Neural-network predictions for possibly hypothetical materials

[ML-r2SCAN] Cs3ClO5 in P4/nmm, No. 129: cohesive energy = 3.01 eV/atom